Machine-learning estimates, not calculations

[ML-predicted r2SCAN+rVV10] PdHg(110) [P4/mmm] on top of CoPt(101) [P4/mmm]: work of separation = 2.56 J/m^2
[ML-predicted r2SCAN+rVV10] Mo2GaC(10-10) [P63/mmc] on top of HfN(100) [Fm-3m]: work of separation = 3.08 J/m^2
[ML-predicted r2SCAN+rVV10] SrAg5(10-10) [P6/mmm] on top of GeO2(100) [P42/mnm] (remark: this method failed a lab check: work of separation): work of separation = 1.37 J/m^2
[ML-predicted r2SCAN+rVV10] Zr(0001) [P63/mmc] on top of PbO(100) [Pbcm] (remark: this method failed a lab check: work of separation): work of separation = 1.17 J/m^2
[ML-predicted r2SCAN+rVV10] ZrTe(11-20) [P-6m2] on top of MgBr2(0001) [P-3m1] (remark: this method failed a lab check: work of separation): work of separation = 0.24 J/m^2
[ML-predicted r2SCAN+rVV10] Ru(0001) [P63/mmc] on top of NiSi3P4(102) [I-42m] (remark: this method failed a lab check: work of separation): work of separation = 3.19 J/m^2
[ML-predicted r2SCAN+rVV10] Pd3Sn(111) [Pm-3m] on top of Co2MnGa(100) [Fm-3m]: work of separation = 3.69 J/m^2
[ML-predicted r2SCAN+rVV10] Mo(110) [Im-3m] on top of NiMnSb(100) [F-43m]: work of separation = 3.73 J/m^2
[ML-predicted r2SCAN+rVV10] Pt(100) [Fm-3m] on top of YSi(111) [Cmcm]: work of separation = 4.61 J/m^2
[ML-predicted r2SCAN+rVV10] ScRh3(100) [Pm-3m] on top of SnO2(100) [P42/mnm] (remark: this method failed a lab check: work of separation): work of separation = 2.95 J/m^2
[ML-predicted r2SCAN+rVV10] CaCN2(11-20) [R-3m] on top of LiBr(110) [Fm-3m]: work of separation = 0.5 J/m^2
[ML-predicted r2SCAN+rVV10] AlF3(0001) [R-3c] on top of CaMg2Bi2(0001) [P-3m1]: work of separation = 1.14 J/m^2
[ML-predicted r2SCAN+rVV10] Pm-3m YPt3(100) on Fdd2 Y3Ge5(001): work of separation = 4.49 J/m^2
[ML-predicted r2SCAN+rVV10] Ba3SiO5(112) [I4/mcm] on top of Ar(110) [Fm-3m]: work of separation = 0.16 J/m^2
[ML-predicted r2SCAN+rVV10] Pt(001) coating on CdF2(110) (remark: this method failed a lab check: a work of adhesion's change between two substrates): work of separation = 1.07 J/m^2
[ML-predicted r2SCAN+rVV10] PdTe(10-10) [P63/mmc] on top of AlGaAs2(001) [P-4m2] [zincblende (100)] (remark: this method failed a lab check: work of separation): work of separation = 0.75 J/m^2